Ba3CuTe2O9 in P-3m1 by ML-r²SCAN -> predicted energy gap 0.00 eV
Mg5Ni3Zn in P6_3/mcm by ML-r²SCAN -> predicted energy gap 0.00 eV